Estimates only: a machine-learned model predicted what each named method would give, and no value below is a calculation or measurement. Some random noise has been added.

The value we adopt for the ML-r2SCAN segregation energy (negative when the best interface site is more stable than a site inside the semiconductor) of Ag at an interstitial site sitting between the LaPd3 (relaxed from COD 1523422) film and the Si(001) surface (remark: an idealized interface) is -2.6 eV.
If you need the neutral binding energy (referenced to the two isolated neutral defects, positive if pairing is favoured) for C at a site normally held by N next to the Mn_Al substitutional defect in wurtzite AlN, ML-HSE06 gives 2.35 eV.
The table lists the ML-HSE06 pair binding energy (energy of the isolated neutral defects minus that of the neutral pair) for an added Nb atom on top of the layer in the first coordination shell of an adsorbed F atom in monolayer MoS2 as 3.77 eV.
If you need the segregation energy (final minus initial energy as the dopant leaves the semiconductor interior for the best interface site) for an interface between CaBi2 and Si(001) containing a single F interstitial (remark: an idealized interface), ML-r2SCAN gives -3.5 eV.
For the defect-pair binding energy (all species neutral, positive for attraction) for a pair of adjacent defects in SiGe, ordered as zinc blende (the real alloy is random) comprising a single Fe atom replacing Si and an interstitial Pt atom, the ML-HSE06 value is about 1.4 eV.
[ML-r2SCAN] The dopant segregation energy (best interface site relative to the semiconductor interior, negative if the interface is preferred) for an interstitial Zn atom at the interface between Ni3Ge and Si(110) (remark: an idealized interface) is -2.41 eV.
The value we adopt for the ML-r2SCAN impurity-modified work of separation of Bi(0001) on anti-rutile-type Ti2N(101) with an amount of Cl equivalent to 3/4 ML trapped beneath the film (remark: not checked against measurements) is about 0.1 J/m2.
As for the first-neighbour pair formed by Cd substituting for In and a single Sb atom replacing P in InP, the binding energy (separated minus paired, all defects neutral) with ML-HSE06 comes out at about 0.3 eV.
